However they are worded, all statements below give machine-learned estimates of the named method's results, not calculations or measurements. Some random noise has been added.

Using estimated r2SCAN+rVV10, we find that the interfacial work of separation for Au(111) on C49-type TiSi2(111) with N at 0.50 monolayer coverage trapped beneath the film (remark: this method has passed no lab check, and failed one on pairs that react) is about 1.3 J/m².
If estimated r2SCAN+rVV10 is used for the W(110)/ZnO(10-10) (wurtzite structure) stack with an amount of O equivalent to 1/3 ML between the layers (remark: this method failed a lab check: a work of adhesion's change between two substrates), the resulting relaxed separation energy per unit area is 1.58 J/m².
For the Sn(100)-on-tetragonal zirconia-type ZrO2(001) interface carrying Cl at 3/4 monolayer coverage (remark: this method failed a lab check: a work of adhesion's change between two substrates), we find the estimated r2SCAN+rVV10 relaxed work of adhesion to be 0.63 J/m².
For the Ta(110)/TiB(101) (FeB structure) junction incorporating N impurities at 5.8e14 cm⁻² (remark: this method has passed no lab check, and failed one on pairs that react), the estimated r2SCAN+rVV10 work of adhesion (energy per area to part the interface into relaxed surfaces, leaving the impurity where the energy is lower) is 3.4 J/m².
Turning to wurtzite-type GaN(10-10) covered first with 14.2 P atoms per square nanometre and then with Ir(111) (remark: this method failed its lab check), the estimated r2SCAN+rVV10 relaxed separation work (lower of the values for leaving the impurity on the film or on the substrate) amounts to about 1.2 J/m².
Applied to Ru(0001) on MoO2(010) (tugarinovite structure) with H at 11.2 atoms per nm² trapped beneath the film (remark: this method has passed no lab check, and failed one on pairs that react), estimated r2SCAN+rVV10 gives the impurity-modified work of separation as 1.22 J/m2.
Here the work of adhesion (energy per area to part the interface into relaxed surfaces, leaving the impurity where the energy is lower) for W(110)/TiC(110) (rock salt structure) with H at 13.9 atoms per nm² between film and substrate (remark: not checked against measurements) is given by estimated r2SCAN as 2.7 J/m².
